Surrogate-model predictions

Within ML-predicted HSE06, interstitial Cr next to interstitial vanadium (V, which isn't a vacancy) in diamond cubic Si in Fd-3m (remark: shallow levels aren't counted) is found to have a transition level above valence band (+1/0) of 1.06 eV.
Within estimated HSE06, P on O's site next to Y on Al's site in α-Al2O3 in R-3c (remark: shallow levels aren't counted) is found to have a thermodynamic +4/+3 level above the valence band of 1.01 eV.
Within surrogate HSE06, Ta at a C site beside a P atom occupying a Si site in 3C-SiC (remark: shallow levels aren't counted) is found to have a transition level above valence band (+2/+1) of 1.97 eV.
Within ML-HSE06, a nearest-neighbor pair of a Ti atom occupying an In site and substitutional Mo on the In sublattice in bixbyite In2O3 (remark: shallow levels aren't counted) is found to have a ε(+3/+2) above the valence band maximum of 2.07 eV.
The Mn_i defect and Sb on the Ga sublattice side by side in hexagonal GaN was studied in estimated HSE06 (remark: shallow levels aren't counted), where its transition level for +2/+1 relative to the VBM equals 2.8 eV.
Substitutional Cl on the P sublattice next to an extra, interstitial Na atom in ZB InP was studied in ML-estimated HSE06 (remark: shallow levels aren't counted), where its location of ε(+3/+1) above the valence band edge equals 0.75 eV.
Within ML-estimated HSE06, a nearest-neighbor pair of an extra, interstitial nitrogen atom and silicon at a lanthanum site in hexagonal La2O3 (remark: shallow levels aren't counted) is found to have a +6/+4 level, VBM-referenced of 0.79 eV.
Within ML-estimated HSE06, one Hf atom in place of a host In atom directly beside Nb on the Ga sublattice in CuAu-I ordered InGaAs2 in P-4m2 (an ordered alloy) (remark: shallow levels aren't counted) is found to have a thermodynamic charge transition level (+3/+1) from the valence band of 0.05 eV.
A complex of Ba at a site normally held by Hf and one Hf atom in an interstitial position at nearest-neighbour separation in monoclinic HfO2 was studied in estimated HSE06 (remark: shallow levels aren't counted), where its transition level above valence band (+4/+2) equals 0.53 eV.
Within ML-estimated HSE06, the Zr monovacancy with the Te-on-O substitution as its nearest neighbour in HfZrO4 in Pc (an ordered alloy) (remark: shallow levels aren't counted) is found to have a position of the 0/-2 level above the VBM of 2.71 eV.
Within ML-predicted HSE06, a complex of a Ba_Ge substitution and a Be interstitial in diamond-cubic Ge in Fd-3m (remark: shallow levels aren't counted) is found to have a transition level above valence band (+2/+1) of 0.1 eV.
An extra O atom between lattice sites as a nearest neighbour of one Y atom in place of a host Ga atom in crystalline InGaZnO4, with Ga and Zn ordered in rows was studied in surrogate HSE06 (remark: shallow levels aren't counted), where its transition level above valence band (+1/0) equals 0.8 eV.
The Mg_Sc-Te_O pair in cubic Sc2O3 in Ia-3 was studied in surrogate HSE06 (remark: shallow levels aren't counted), where its +3/+1 level relative to the VBM equals 1.39 eV.
The Zr_Sr substitutional defect adjacent to Mo substituting for Sr in tetragonal SrTiO3 in I4/mcm was studied in estimated HSE06 (remark: shallow levels aren't counted), where its +3/+2 level relative to the VBM equals 3.05 eV.
Within ML-HSE06, the 1NN complex of the As-on-Hf substitution with P substituting for Si in HfSiO4 in I41/amd (remark: shallow levels aren't counted) is found to have a (-2/-4) level measured from the valence band maximum of 6.23 eV.
B on Si's site next to Zn on Si's site in SiGe, ordered as zinc blende (the real alloy is random) was studied in ML-predicted HSE06 (remark: shallow levels aren't counted), where its ε(-2/-3) referenced to the valence band edge equals 0.74 eV.
Within ML-predicted HSE06, a F_i interstitial beside P on the O site in monoclinic ZrO2 in P21/c (remark: shallow levels aren't counted) is found to have a (0/-2) level measured from the valence band maximum of 3.22 eV.
A nearest-neighbor pair of titanium replacing a zirconium atom and aluminum replacing a silicon atom in zircon (ZrSiO4) was studied in ML-estimated HSE06 (remark: shallow levels aren't counted), where its transition level above valence band (+1/0) equals 0.26 eV.
Within surrogate HSE06, a complex of hafnium on the boron site and interstitial hydrogen in cubic BN (remark: shallow levels aren't counted) is found to have a (+2/0) level measured from the valence band maximum of 2.8 eV.
Within ML-estimated HSE06, the Cd_Si-Cd_Si complex in β-Si3N4 in P63/m (remark: shallow levels aren't counted) is found to have a transition level above valence band (-1/-2) of 1.43 eV.
The first-neighbour pair formed by the K_i defect and the Li_i defect in α-quartz SiO2 was studied in estimated HSE06 (remark: shallow levels aren't counted), where its thermodynamic charge transition level (+2/0) from the valence band equals 5.03 eV.
Within surrogate HSE06, the C_Sn-Ga_Sn pair in rutile SnO2 (remark: shallow levels aren't counted) is found to have a +2/+1 thermodynamic level (from VBM) of 0.19 eV.
The Si_Ca-W_Ca complex in CaF2 in Fm-3m was studied in ML-predicted HSE06 (remark: shallow levels aren't counted), where its ε(+3/+1) − E_V equals 5.8 eV.
The Be_Ge substitutional defect paired with substitutional W on the Ge site at nearest-neighbour distance in alpha-quartz GeO2 was studied in ML-estimated HSE06 (remark: shallow levels aren't counted), where its E(0/-1) − E_VBM equals 4.43 eV.
A complex of B at an Al site and an extra, interstitial Mn atom in wurtzite AlN in P63mc was studied in ML-HSE06 (remark: shallow levels aren't counted), where its +1/0 charge-state transition energy above the VBM equals 3.58 eV.
A nearest-neighbor pair of interstitial fluorine and molybdenum replacing a gallium atom in beta-Ga2O3 in C2/m was studied in ML-estimated HSE06 (remark: shallow levels aren't counted), where its 0/-1 charge-state transition energy above the VBM equals 3.62 eV.
Within ML-estimated HSE06, the Hf_Mg substitutional defect as a nearest neighbour of Sc substituting for Mg in rock-salt MgO (remark: shallow levels aren't counted) is found to have a (+3/+2) level measured from the valence band maximum of 4.76 eV.
Within ML-predicted HSE06, substitutional N on the O site directly beside the Zr-on-Ce substitution in fluorite CeO2 (remark: shallow levels aren't counted) is found to have an energy of the +5/+4 transition above the valence band top of 1.23 eV.
P at a site normally held by C in the first coordination shell of a single N interstitial in cubic diamond (C) was studied in surrogate HSE06 (remark: shallow levels aren't counted), where its ε(+2/+1) referenced to the valence band edge equals 0.3 eV.
The Sc_Zn-Fe_i complex in wurtzite ZnO was studied in estimated HSE06 (remark: shallow levels aren't counted), where its thermodynamic +3/+2 level above the valence band equals 0.76 eV.
Within estimated HSE06, a B_Ti substitution paired with W replacing a Ti atom in anatase TiO2 in I41/amd (remark: shallow levels aren't counted) is found to have an energy of the 0/-1 transition above the valence band top of 3.64 eV.
A nearest-neighbor pair of a Mn interstitial and a Cl_i interstitial in cubic GaAs was studied in ML-estimated HSE06 (remark: shallow levels aren't counted), where its thermodynamic +2/+1 level above the valence band equals 0.29 eV.